| compound | theory | remark | hole barrier from the first layer into the second [eV] |
|---|---|---|---|
| interface of Ba0.5Ca0.5Zr0.75Sn0.25O3 with lead hafnate (substrate: LaScO3(001)) | an ML model of a dielectric-dependent hybrid + spin-orbit coupling | this method failed a lab check | -1.4 |
| interface of lanthanum indate with Ba0.5Ca0.5SnO3 (substrate: SrTiO3(001)) | an ML model of a dielectric-dependent hybrid + spin-orbit coupling | this method failed a lab check | 1.0 |
| interface of Ba0.5Pb0.5SnO3 with KTa0.25Sb0.75O3 (substrate: Ba0.5Pb0.5SnO3(001)) | an ML model of a dielectric-dependent hybrid + spin-orbit coupling | this method failed a lab check | 0.2 |
| interface of AgTa0.25Nb0.75O3 with calcium zirconate (substrate: La0.5Bi0.5Al0.5Sc0.5O3(001)) | an ML model of a dielectric-dependent hybrid + spin-orbit coupling | this method failed a lab check | 1.3 |
| interface of La0.5Bi0.5Al0.25Sc0.75O3 with potassium niobate (substrate: K0.5Na0.5TaO3(001)) | an ML model of a dielectric-dependent hybrid + spin-orbit coupling | this method failed a lab check | 0.9 |
| interface of lead metastannate with K0.5Na0.5TaO3 (substrate: SrSnO3(001)) | an ML model of a dielectric-dependent hybrid + spin-orbit coupling | this method failed a lab check | 0.5 |
| interface of Ca0.5Pb0.5Zr0.75Sn0.25O3 with calcium zirconate (substrate: Ba0.5Sr0.5ZrO3(001)) | an ML model of a dielectric-dependent hybrid + spin-orbit coupling | this method failed a lab check | 1.2 |
| interface of Ba0.5Sr0.5TiO3 with Ba0.5Sr0.5HfO3 (substrate: PbHfO3(001)) | an ML model of a dielectric-dependent hybrid + spin-orbit coupling | this method failed a lab check | 0.9 |
| K0.5Na0.5TaO3/Ba0.5Pb0.5Sn0.25Ti0.75O3 on SrTiO3(001) | an ML model of a dielectric-dependent hybrid + spin-orbit coupling | this method failed a lab check | -1.0 |
| KNbO3/PbSnO3 on SrTiO3(001) | an ML model of a dielectric-dependent hybrid + spin-orbit coupling | this method failed a lab check | -0.6 |
| β-AlIn0.5Ga0.5O3/β-Al0.75In0.5Ga0.75O3 on β-Al0.25In0.25Ga1.5O3(010) | an ML model of a dielectric-dependent hybrid + spin-orbit coupling | this method failed a lab check | -0.1 |
| interface of lanthanum scandate with lanthanum lutetium oxide (substrate: Ba0.5Sr0.5TiO3(001)) | an ML model of a dielectric-dependent hybrid + spin-orbit coupling | this method failed a lab check | -0.4 |